Neural-network predictions for known or invented materials (not first-principles results)

Within ML-r²SCAN+rVV10, Bi2Te3 monolayer supported on Sn(101) is found to have an unrelaxed separation energy per unit area of 0.41 J/m².
monolayer GaTe on NiSi2(110) was studied in ML-r²SCAN+rVV10, where its unrelaxed separation energy per unit area equals 0.34 J/m².
Within ML-r²SCAN+rVV10, MoS2 monolayer supported on NiTe2 is found to have an unrelaxed separation energy per unit area of 0.30 J/m².
Within ML-r²SCAN+rVV10, phosphorene monolayer supported on Td-WTe2 is found to have an unrelaxed separation energy per unit area of 0.30 J/m².
Within ML-r²SCAN+rVV10, h-BN monolayer supported on RuAl(110) is found to have an unrelaxed separation energy per unit area of 0.40 J/m².
Within ML-r²SCAN+rVV10, BiOI monolayer supported on Os(10-10) is found to have an unrelaxed separation energy per unit area of 0.83 J/m².
Within ML-r²SCAN+rVV10, ZrNCl monolayer supported on NbC(100) is found to have an unrelaxed separation energy per unit area of 0.64 J/m².
Within ML-r²SCAN+rVV10, monolayer HfS2 on Mo(100) is found to have an unrelaxed separation energy per unit area of 2.70 J/m².
Within ML-r²SCAN+rVV10, monolayer α-In2Se3 (tetrahedral In down) on Cu(111) is found to have an unrelaxed separation energy per unit area of 0.70 J/m².
PtS2 monolayer supported on Ir(111) was studied in ML-r²SCAN+rVV10, where its unrelaxed separation energy per unit area equals 1.78 J/m².
monolayer SnO on Pd(110) was studied in ML-r²SCAN+rVV10, where its unrelaxed separation energy per unit area equals 2.58 J/m².
monolayer ZrSe3 on PdTe2 was studied in ML-r²SCAN+rVV10, where its unrelaxed separation energy per unit area equals 0.32 J/m².
HfS2 monolayer supported on Pb(111) was studied in ML-r²SCAN+rVV10, where its unrelaxed separation energy per unit area equals 0.48 J/m².
Within ML-r²SCAN+rVV10, WSSe monolayer (S side down) supported on PtTe is found to have an unrelaxed separation energy per unit area of 0.33 J/m².
BiOI monolayer supported on IrO2(110) was studied in ML-r²SCAN+rVV10, where its unrelaxed separation energy per unit area equals 0.72 J/m².
Within ML-r²SCAN+rVV10, MoSe2 monolayer supported on MoSi2(110) is found to have an unrelaxed separation energy per unit area of 0.78 J/m².